formula & space group & system & functional & result \\
\hline
orthorhombic BaLaLiTe3 & #63 & (023) facet, from the bulk band edges & ML-r2SCAN+rVV10 & ionization energy 5.0 eV \\
hexagonal AcFe4CuMoPd & #189 & (11-20) facet & ML-r2SCAN & work function 3.5 eV \\
monoclinic Si5O2Sr2 & #4 & neutral strontium vacancy (VSr), Sr-rich & ML-r2SCAN & defect formation enthalpy ΔHf 4.3 eV \\
rhombohedral SrBi2O4 & #166 & - & ML-HSE06 & high-frequency dielectric constant 4.1 \\